Surrogate-model predictions for possibly hypothetical materials (not calculations):

1. melt-quenched amorphous 59.2SiO2·28.9Al2O3·12B2O3: ML-r2SCAN+rVV10 (remark: a learned potential made the glass) elastic modulus 76 GPa
2. amorphous Zn79Hf16Ga5 oxide: ML-r2SCAN+rVV10 (remark: a learned potential made the glass) elastic modulus 98 GPa
3. amorphous Si54C29Hf17 oxide: ML-r2SCAN+rVV10 (remark: a learned potential made the glass) elastic modulus 58 GPa
4. melt-quenched amorphous 51Al2O3·35P2O5·14Y2O3: ML-r2SCAN+rVV10 (remark: a learned potential made the glass) elastic modulus 91 GPa
5. a-Fe89Al2B9: ML-DFT (r2SCAN) (remark: a learned potential made the glass; the modulus is about 15% above a fully relaxed glass's) elastic modulus 152 GPa
6. a-Fe56Ti22Si9C13: ML-DFT (r2SCAN) (remark: a learned potential made the glass; the modulus is about 15% above a fully relaxed glass's) elastic modulus 152 GPa
7. amorphous Sn38Ga29In18Ti15 oxide: ML-r2SCAN+rVV10 (remark: a learned potential made the glass) elastic modulus 123 GPa
8. a-Fe57Y22Al21: ML-DFT (r2SCAN) (remark: a learned potential made the glass; the modulus is about 15% above a fully relaxed glass's) elastic modulus 85 GPa
9. amorphous Te80Sn20 oxide: ML-r2SCAN+rVV10 (remark: a learned potential made the glass) elastic modulus 51.3 GPa
10. amorphous Nb95Hf5 oxide: ML-r2SCAN+rVV10 (remark: a learned potential made the glass) elastic modulus 67 GPa
11. melt-quenched amorphous 68.2SiO2·9.4Al2O3·8.2Na2O·14.1TiO2: ML-r2SCAN+rVV10 (remark: a learned potential made the glass) elastic modulus 65 GPa
12. melt-quenched amorphous B6Se55S39: ML-r2SCAN+rVV10 (remark: a learned potential made the glass) elastic modulus 11.1 GPa
13. melt-quenched amorphous 58HfO2·13.6Bi2O3·18.2TeO2·10.2BaO: ML-r2SCAN+rVV10 (remark: a learned potential made the glass) elastic modulus 74 GPa
14. melt-quenched amorphous 71SiO2·29Ta2O5: ML-r2SCAN+rVV10 (remark: a learned potential made the glass) elastic modulus 72 GPa
15. amorphous Lu58Zr24Hf13Y5 oxide: ML-r2SCAN+rVV10 (remark: a learned potential made the glass) elastic modulus 128 GPa
16. melt-quenched amorphous Ge8Te92: ML-r2SCAN+rVV10 (remark: a learned potential made the glass) elastic modulus 19.0 GPa
17. melt-quenched amorphous 79.6HfO2·12.2ZrO2·6.1SiO2·2Lu2O3: ML-r2SCAN+rVV10 (remark: a learned potential made the glass) elastic modulus 143 GPa
18. a-Ir51Al13B36: ML-DFT (r2SCAN) (remark: a learned potential made the glass; the modulus is about 15% above a fully relaxed glass's) elastic modulus 178 GPa
19. melt-quenched amorphous Al0.58Hf0.25Si0.17O0.588N0.748: ML-r2SCAN+rVV10 (remark: a learned potential made the glass) elastic modulus 181 GPa
20. amorphous In57Ga38Zn5 oxide: ML-r2SCAN+rVV10 (remark: a learned potential made the glass) elastic modulus 110 GPa
21. melt-quenched amorphous 44.3ZrO2·27.3SiO2·13.6La2O3·14.8HfO2: ML-r2SCAN+rVV10 (remark: a learned potential made the glass) elastic modulus 103 GPa
22. melt-quenched amorphous Sr20Ge25Te22Se33: ML-r2SCAN+rVV10 (remark: a learned potential made the glass) elastic modulus 25.7 GPa
23. melt-quenched amorphous Si0.52Ti0.48O0.706N0.863: ML-r2SCAN+rVV10 (remark: a learned potential made the glass) elastic modulus 152 GPa
24. amorphous Mg80Al20 oxide: ML-r2SCAN+rVV10 (remark: a learned potential made the glass) elastic modulus 127 GPa
25. a-Pd71Al17Si12: ML-DFT (r2SCAN) (remark: a learned potential made the glass; the modulus is about 15% above a fully relaxed glass's) elastic modulus 93 GPa
26. melt-quenched amorphous Ge11Sb43Te9Se37: ML-r2SCAN+rVV10 (remark: a learned potential made the glass) elastic modulus 23.2 GPa
27. melt-quenched amorphous B0.61Si0.39O1.191N0.336: ML-r2SCAN+rVV10 (remark: a learned potential made the glass) elastic modulus 58 GPa
28. melt-quenched amorphous Si31C27N27H15 (at.%, mass density 2.138 g cm⁻³): ML-r2SCAN+rVV10 (remark: a learned potential made the glass) elastic modulus 131 GPa
29. melt-quenched amorphous 45.3In2O3·43.8ZnO·10.9Al2O3: ML-r2SCAN+rVV10 (remark: a learned potential made the glass) elastic modulus 107 GPa
30. melt-quenched amorphous 37La2O3·31.1P2O5·31.9BaO: ML-r2SCAN+rVV10 (remark: a learned potential made the glass) elastic modulus 57 GPa
31. melt-quenched amorphous As13Sb27Se60: ML-r2SCAN+rVV10 (remark: a learned potential made the glass) elastic modulus 17.9 GPa
32. amorphous Si68B32 oxynitride with 36% N: ML-r2SCAN+rVV10 (remark: a learned potential made the glass) elastic modulus 100 GPa